{"compound": "Hf0.88Mg0.09Ti0.03OxNy glass (N/(N+O) = 0.48)", "method": "ML-r²SCAN with HSE06's shift", "remark": "a learned potential made the glass; this method failed a lab check", "predicted E_g (Tauc) [eV]": 3.21}
{"compound": "La0.55Y0.35Al0.1O1.5 glass", "method": "ML-r²SCAN with HSE06's shift", "remark": "a learned potential made the glass; this method failed a lab check", "predicted E_g (Tauc) [eV]": 5.15}